Task: estimate the ML-r2SCAN+rVV10 result for Mg₃Na₂P₂ (Cmm2, #35).
Answer: shear modulus of elasticity 19.7 GPa

Q: What does ML-r2SCAN give for MnO₄TiZn (P4₁22, #91)?
A: The compression modulus is 166 GPa.

Task: estimate the ML-r2SCAN result for the (010) surface of KMg₄P₃ (Cmcm, #63).
Answer: valence band maximum below the vacuum level 3.38 eV

Task: estimate the ML model of the study of adsorption in HSE06 (starting from r2SCAN's structures) result for the (001) surface of Ag₉GeRh₁₂Sn₂ (Pmmm, #47).
Answer: energy of oxygen adsorption with the Heyd–Scuseria–Ernzerhof (HSE06) functional 1.87 eV

Task: estimate the ML-r2SCAN result for glassy zirconium-silicon-boron-phosphorus (7 at.% Zr, 13 at.% Si, 68 at.% B and 12 at.% P) (remark: a learned potential made the glass).
Answer: energy of formation -0.02 eV atom⁻¹

Q: What does ML-r2SCAN give for AlAuLaY (Cmmm, #65)?
A: The plasma frequency is 3.46 eV.

Q: What does ML-r2SCAN give for CuFe₅Pt₂ (I4/mmm, #139)?
A: The formation energy from the elements is -0.12 eV atom⁻¹.

Task: estimate the ML-r2SCAN+rVV10 with HSE06 band edges result for the CeO₂ (110) (Fm3̄m)/Cu₂O (110) (Pn3̄m) interface.
Answer: barrier height for holes going from CeO₂ to Cu₂O -1.94 eV

Task: estimate the ML-r2SCAN with HSE06 band edges result for a Pd dopant on an O site (Pd(O)) in Bi₁₄O₃₆Se₅ (C2, #5) (remark: further charges may be stable).
Answer: (0/−1) CTL above the VBM 2.35 eV

Q: What does ML-HSE06 + spin-orbit coupling give for the AlGaP (Al content 25%)/In₀.₁₂₅Al₀.₄₃₇₅Ga₀.₄₃₇₅P interface, coherently strained to (110)-oriented In₀.₃₇₅Al₀.₃₁₂₅Ga₀.₃₁₂₅P (remark: this method failed a lab check)?
A: The barrier height for electrons going from Al₀.₂₅Ga₀.₇₅P to In₀.₁₂₅Al₀.₄₃₇₅Ga₀.₄₃₇₅P is -0.01 eV.

Task: estimate the ML-r2SCAN result for a neutral Se monovacancy (V(Se)) in BaGeSe₉Si₃ (Ama2, #40) (Se-rich).
Answer: formation energy E_f 1.46 eV

Q: What does ML-r2SCAN+rVV10 give for Ti₅Si₄ (001) (P4₁2₁2)/SrNb₂O₆ (011) (P2₁/c) (remark: this method failed a lab check)?
A: The work of separation (WoS) is 1.86 J/m2.

Task: estimate the ML model of a learned potential result for glassy Si₂₃.₈Al₇.₃Ti₃.₅O₆₅.₅.
Answer: density 2.32 g cm⁻³

Task: estimate the ML-r2SCAN result for H₄Mg₂O₈PbSn (R3m, #160).
Answer: electronic contribution to the dielectric constant from r2SCAN 3.53

Q: What does ML-r2SCAN give for Sb3Si on amorphous SiO2 (remark: a learned potential made the glass)?
A: The unrelaxed work of separation is 0.09 J/m2.

Q: What does an ML model of the study of adsorption in HSE06 (starting from r2SCAN's structures) give for the (010) surface of Ga₃La₃Th₄ (C2, #5)?
A: The energy of sulfur adsorption with the Heyd–Scuseria–Ernzerhof (HSE06) functional is -3.60 eV.